ML-r2SCAN with HSE06 band edges gives WB on a Si(110) substrate, with segregated Y (remark: this method failed a lab check) an electron barrier of 0.4 eV.